ML-r²SCAN+rVV10 gives Fe (110) bonded to Ta2Si (112) (remark: this method failed a lab check) an ideal work of separation (W_sep) of 4.33 J m-2.
ML-r²SCAN+rVV10 gives TiAl (101) bonded to WO2 (111) (remark: this method failed a lab check) an ideal work of separation (W_sep) of 2.49 J m-2.
ML-r²SCAN+rVV10 gives Os (0001) bonded to LiYF4 (112) (remark: this method failed a lab check) an ideal work of separation (W_sep) of 0.59 J m-2.
ML-r²SCAN+rVV10 gives Sc (0001) bonded to tungsten carbide-structured TaN (10−10) (remark: this method failed a lab check) an ideal work of separation (W_sep) of 3.88 J m-2.
ML-r²SCAN+rVV10 predicts that Fe (110) bonded to PbF2 (110) (remark: this method failed a lab check) has an ideal work of separation (W_sep) of 0.93 J m-2.
ML-r²SCAN+rVV10 gives Pt (111) bonded to Ta-terminated Ta2N (10−11) (remark: this method failed a lab check) an ideal work of separation (W_sep) of 5.73 J m-2.
ML-r²SCAN+rVV10 gives Zr (0001) bonded to B-terminated VB2 (0001) (remark: this method failed a lab check) an ideal work of separation (W_sep) of 5.86 J m-2.
ML-r²SCAN+rVV10 predicts that Ce (001) bonded to S-terminated Ti2SC (0001) (remark: this method failed a lab check) has an ideal work of separation (W_sep) of 3.00 J m-2.